Surrogate-model predictions

* C (Fd-3m), interstitial Cr beside an extra, interstitial C atom: estimated HSE06 stabilization energy of the pair in C_i(0) + Cr_i(+2) → C_i–Cr_i(+2) 3.54 eV
* rutile SnO2, nearest-neighbor pair of gallium substituting for tin and cadmium replacing a tin atom: ML-HSE06 (remark: shallow levels aren't counted) -1/-2 level, VBM-referenced 1.5 eV
* BAs (F-43m), Hf migration by the vacancy mechanism, zinc-blende, on B's site, paired with a vacancy of B, charge 0: ML-r2SCAN long-range migration barrier 4.08 eV
* ZnS, -2 state of the Se_S-V_S pair, zinc-blende: ML-estimated r2SCAN energy barrier for diffusion (excluding formation) 2.9 eV
* ZB GaAs, one In atom in place of a host Ga atom and substitutional C on the Ga site on neighbouring sites: ML-predicted HSE06 binding energy of the complex formed via C_Ga(+1) + In_Ga(0) → C_Ga–In_Ga(+1) 0.15 eV
* polar orthorhombic HfO2, substitutional Nb on the Hf site as a nearest neighbour of an empty Hf lattice site: ML-predicted HSE06 pair binding energy (Nb_Hf(0) + v_Hf(-4) → Nb_Hf–v_Hf(-4)) 0.33 eV
* Si2N2O (Cmc21), Fe in interstitial configuration carrying total charge +3, orthorhombic: estimated HSE06 energy barrier for diffusion (excluding formation) 0.72 eV
* germanium, nearest-neighbor pair of an extra, interstitial K atom and a F_i interstitial: ML-estimated HSE06 binding energy (positive if they attract) (between neutral defects) 1.33 eV
* bixbyite Y2O3, single Sn atom replacing Y immediately neighbouring F at a site normally held by O: ML-estimated HSE06 charge-neutral pair binding energy 2.37 eV
* garnet Y3Al5O12, Zr on interstitial sites in the +2 charge state: ML-predicted r2SCAN migration enthalpy 1.26 eV
* 4H-SiC, complex of a hafnium atom occupying a carbon site and a fluorine interstitial: ML-estimated HSE06 binding energy (positive if they attract) (Hf_C(+1) + F_i(-1) → Hf_C–F_i(0)) 1.61 eV
* HfZrO4 (Pc), nearest-neighbour configuration of the Sr_Hf substitutional defect and the Si-on-Zr substitution, an ordered alloy: surrogate HSE06 binding energy (positive if they attract) (Fermi level at mid-gap) 0.79 eV
* wurtzite GaN (P63mc), N_Ga-Sc_Ga complex: ML-predicted HSE06 binding energy for E_F pinned at the valence band's top 0.46 eV
* rutile TiO2, Ti-site Re with an adjacent Ti vacancy with charge -1: ML-estimated r2SCAN activation energy for migration 2.44 eV
* 2H-WS2 (P63/mmc), Al_W-B_W pair: surrogate HSE06 (remark: shallow levels aren't counted) depth of the -1/-2 level below the CBM 0.92 eV
* cuprite Cu2O, W atom occupying a Cu site beside Cd on the Cu site: surrogate HSE06 (remark: shallow levels aren't counted) transition level above valence band (+2/+1) 0.92 eV
* β-Ga2O3, Sr on Ga's site next to interstitial H: estimated HSE06 binding energy at E_F = the host's own trapped hole's level 0.13 eV
* diamond cubic Si (Fd-3m), Al on Si's site next to interstitial Cl: ML-estimated HSE06 neutral binding energy 2.07 eV
* CuAu-I ordered InGaAs2, B substituting for In directly beside one Li atom in place of a host Ga atom, an ordered alloy: ML-estimated HSE06 binding energy (positive if they attract) (B_In(0) + Li_Ga(0) → B_In–Li_Ga(0)) 0.27 eV
* crystalline InGaZnO4, with Ga and Zn ordered in rows, one P atom in place of a host Ga atom directly beside Li occupying one Zn site: ML-HSE06 binding energy associated with Li_Zn(-1) + P_Ga(+2) → Li_Zn–P_Ga(+1) 0.87 eV
* GeO2, B interstitial in the +3 charge state, α-quartz: ML-estimated r2SCAN activation energy for migration 0.88 eV
* ZnSe (F-43m), W on Zn moving with a neighbouring V_Zn, q = 0, zinc-blende: surrogate r2SCAN activation energy for migration 1.92 eV
* wurtzite AlN, Mn_Al-Si_Al pair: ML-HSE06 (remark: shallow levels aren't counted) charge transition level (+1/0) below the conduction band minimum 3.84 eV
* MgO (Fm-3m), +1 state of the interstitial P atom, rock-salt: estimated HSE06 rate-limiting migration barrier 1.28 eV
* h-BN, defect pair of interstitial vanadium and C incorporated on the N sublattice: ML-estimated HSE (remark: shallow levels aren't counted) (0/+1) donor level above the valence band 3.5 eV
* zinc-blende AlAs, C replacing an Al atom paired with an extra, interstitial F atom: ML-HSE06 binding energy (attraction positive) for C_Al(+1) + F_i(-1) → C_Al–F_i(0) 0.89 eV
* wurtzite BeO (P63mc), complex of Sb substituting for Be and a single F interstitial at nearest-neighbour separation: ML-HSE06 (remark: shallow levels aren't counted) distance of the -2/-5 level below the conduction band 0.52 eV
* θ-Al2O3 (C2/m), La_Al substitution paired with Mg replacing an Al atom: ML-predicted HSE06 association energy for La_Al(+2) + Mg_Al(0) → La_Al–Mg_Al(+2) 0.57 eV
* WSe2 (P63/mmc), migration of interstitial Ni, bulk 2H, charge +2: ML-estimated r2SCAN rate-limiting migration barrier 1.15 eV
* monoclinic ZrO2, Te on O's site next to Ti on Zr's site: ML-estimated HSE06 binding energy (positive if they attract) (Fermi level at mid-gap) 0.98 eV
* GaSb, Zr_Ga with a neighbouring V_Ga in the +1 charge state, zinc-blende: ML-predicted r2SCAN migration barrier 1.96 eV
* GaP, Se_int, q = 0, zinc-blende: ML-HSE06 kinetic barrier to long-range diffusion 1.02 eV